Machine-learning estimates for materials that may not exist (not calculations).

We ran ML-DFT-HSE06 on CsLaSe$_2$ (space group R-3m) and found that its electronic part of the relative permittivity (ε$_{el}$) is 4.74. When BeTcO3 (space group Pnma) is calculated with ML-DFT-HSE06, the electronic part of the relative permittivity (ε$_{el}$) is 5.98. We ran ML-DFT-r2SCAN on Zr$_3$PbO$_8$ (space group Pmmm) and found that its ion-clamped dielectric constant (r²SCAN) is 5.36. When Fr$_2$NaGaF$_6$ (space group R-3m) is calculated with ML-DFT-HSE06, the electronic part of the relative permittivity (ε$_{el}$) is 2.28. When Mg$_{15}$S$_4$Se$_{11}$ (space group P-3m1) is calculated with ML-DFT-r2SCAN, the ion-clamped dielectric constant (r²SCAN) is 5.59. We ran ML-DFT-HSE06 on KHf4Ta2N9 (space group C2/m) and found that its electronic part of the relative permittivity (ε$_{el}$) is 5.79. We ran ML-DFT-HSE06 on YBiSn$_2$O$_7$ (space group Imma) and found that its electronic part of the relative permittivity (ε$_{el}$) is 4.46. We ran ML-DFT-HSE06 on La$_2$NI$_3$ (space group P-1) and found that its electronic part of the relative permittivity (ε$_{el}$) is 4.76. When Sr6Ca4Ta4As2O25 (space group C2) is calculated with ML-DFT-HSE06, the electronic part of the relative permittivity (ε$_{el}$) is 3.58. We ran ML-DFT-r2SCAN on Li$_3$BiSe$_3$ (space group R3c) and found that its ion-clamped dielectric constant (r²SCAN) is 6.69. We ran ML-DFT-r2SCAN on Ti3SiP4N12 (space group R3m) and found that its electronic part of the relative permittivity (ε$_{el}$) is 7.05. We ran ML-DFT-r2SCAN on KCs$_2$PO$_4$ (space group I-4m2) and found that its electronic part of the relative permittivity (ε$_{el}$) is 2.59. We ran ML-DFT-r2SCAN on SrGd$_2$F$_8$ (space group C2/m) and found that its electronic part of the relative permittivity (ε$_{el}$) is 2.50. When Sr17LaCoTi6Pt2O36 (space group I4mm) is calculated with ML-DFT-r2SCAN, the ion-clamped dielectric constant (r²SCAN) is 4.97. When ZnSi$_2$Te (space group R3m) is calculated with ML-DFT-HSE06, the electronic part of the relative permittivity (ε$_{el}$) is 10.0. When BaLaAgS$_3$ (space group Cmcm) is calculated with ML-r2SCAN and r2SCAN+rVV10, the electronic part of the relative permittivity (ε$_{el}$) is 5.75.